Estimates for ideal, clean interfaces

compound	functional	remark	work of separation [J/m2]
orthorhombic SrSn(001)/α-Pt2Si(100) interface	ML-predicted r2SCAN+rVV10	-	2.1
I4/mcm Hf2Si(101) on P4/nmm Ba2OTe(001)	ML-predicted r2SCAN+rVV10	this method failed a lab check: work of separation	0.9